Surrogate-model predictions for materials that may not exist

| formula | symmetry | theory | r2SCAN gap with the coupling [eV] |
|---|---|---|---|
| Be1 Cd2 Mn1 Se4 | No. 82 | ML-r²SCAN with spin–orbit coupling | 1.64 |
| Ag1 Ga1 I3 | No. 11 | ML-r²SCAN with spin–orbit coupling | 2.05 |
| Br1 Cl1 H9 N3 O3 Si12 | No. 9 | ML-r²SCAN with spin–orbit coupling | 2.79 |
| K1 La1 S4 Si1 | No. 4 | ML-r²SCAN with spin–orbit coupling | 3.12 |
| AcVS4 | P-1 | ML-r²SCAN with spin–orbit coupling | 1.65 |
| Al2 Ca1 P4 Sr2 | No. 12 | ML-r²SCAN with spin–orbit coupling | 0.75 |
| Al3 Co3 In1 Mg2 Nb3 | No. 5 | ML-r²SCAN with spin–orbit coupling | 0.49 |
| F1 Ir1 O3 Te1 | No. 14 | ML-r²SCAN with spin–orbit coupling | 1.70 |
| Ca6 K3 Na2 O30 Sb5 Sr9 | No. 167 | ML-r²SCAN with spin–orbit coupling | 3.55 |
| Cl1 O2 P1 Sr4 | No. 139 | ML-r²SCAN with spin–orbit coupling | 1.72 |
| Br6 K2 Sn1 Tl2 | No. 139 | ML-r²SCAN with spin–orbit coupling | 1.79 |
| Bi1 Cs1 O8 S2 | No. 148 | ML-r²SCAN with spin–orbit coupling | 3.83 |
| C9H13Cl3N2O | No. 128 | ML-r²SCAN with spin–orbit coupling | 3.37 |
| Ba2 I1 P1 | No. 166 | ML-r²SCAN with spin–orbit coupling | 1.47 |
| C8H5NO8U | No. 15 | ML-r²SCAN with spin–orbit coupling | 2.35 |
| K2NaGaP2 | Ibam | ML-r²SCAN with spin–orbit coupling | 1.85 |
| BaCuTeF | P21/m | ML-r²SCAN with spin–orbit coupling | 1.24 |
| C17H20ClN | No. 4 | ML-r²SCAN with spin–orbit coupling | 3.89 |
| Fr2BeTe2 | Ibam | ML-r²SCAN with spin–orbit coupling | 2.40 |
| Cl1 F1 H9 N1 O3 S12 | No. 2 | ML-r²SCAN with spin–orbit coupling | 2.90 |
| Ag1 Cl3 Na1 Tl1 | No. 11 | ML-r²SCAN with spin–orbit coupling | 2.79 |
| F15 I1 In2 O1 Sn4 | No. 14 | ML-r²SCAN with spin–orbit coupling | 2.51 |
| Cl7 H1 Hg1 Tl6 | No. 2 | ML-r²SCAN with spin–orbit coupling | 2.30 |
| F11 Lu1 Zr2 | No. 72 | ML-r²SCAN with spin–orbit coupling | 6.66 |